# Learned estimates of DFT results

ML-DFT-r2SCAN run on Ba3Se9W2 (space group R-3c) finished: optical permittivity ε_opt = 8.8
ML-DFT-HSE06 run on BiO3Sr (space group R3) finished: optical permittivity ε_opt = 4.30
ML-DFT-HSE06 run on C14H10O10 (space group P-1) finished: optical permittivity ε_opt = 2.90
ML-HSE06, on the structure from r2SCAN run on BiCsMo2O8 (space group R32) finished: optical permittivity ε_opt = 3.32
ML-DFT-HSE06 run on CrIn2O5 (space group Cmmm) finished: optical permittivity ε_opt = 5.12
ML-r2SCAN+U and HSE06 run on MnO5Ta (space group P63/mmc) finished: optical permittivity ε_opt = 4.74
ML-DFT-r2SCAN run on Mg3Rh2H12 (space group R3) finished: optical permittivity ε_opt = 4.50
ML-DFT-r2SCAN run on C15H15IN2O4 (space group Cc) finished: optical permittivity ε_opt = 3.00
ML-DFT-r2SCAN run on AgAl2NaTe4 (space group I-4) finished: optical dielectric constant calculated with r2SCAN = 6.29
ML-DFT-HSE06 run on AuBaLaSeTe2 (space group C222) finished: optical permittivity ε_opt = 8.01
ML-r2SCAN and PBEsol+U run on Sr3NiON2 (space group P4/mmm) finished: optical permittivity ε_opt = 5.97
ML-DFT-HSE06 run on Mg2NiO8Ta2 (space group C2/c) finished: optical permittivity ε_opt = 3.91
ML-r2SCANh run on RbZnAsO4 (space group P2221) finished: optical permittivity ε_opt = 2.57
ML-r2SCAN+U and HSE06 run on O6Se2SmSr2Y3 (space group Cm) finished: optical permittivity ε_opt = 4.37
ML-DFT-HSE06 run on MgNa2O7P2 (space group P-1) finished: optical permittivity ε_opt = 2.34
ML-DFT-r2SCAN run on Ca3HfO9Ti2 (space group P-3m1) finished: optical permittivity ε_opt = 5.01
ML-DFT-r2SCAN run on LaO(OH) (space group P21/m) finished: optical permittivity ε_opt = 3.65
ML-DFT-HSE06 run on Cs2F6NaSb (space group Fm-3m) finished: optical permittivity ε_opt = 2.40
ML-r2SCAN and HSE06 run on Cl3CuLi2 (space group Imm2) finished: optical permittivity ε_opt = 2.76
ML-DFT-r2SCAN run on HfO6Ti2 (space group P-1) finished: optical permittivity ε_opt = 5.35
ML-DFT-r2SCAN run on AlAs6B7P2 (space group Cm) finished: optical permittivity ε_opt = 9.4
ML-DFT-HSE06 run on B2F2O7P2 (space group C2) finished: optical permittivity ε_opt = 2.29
ML-DFT-r2SCAN run on BaO6V2 (space group P63/mcm) finished: optical dielectric constant calculated with r2SCAN = 4.69
ML-DFT-HSE06 run on Ba4O6Pt (space group R-3c) finished: optical permittivity ε_opt = 4.28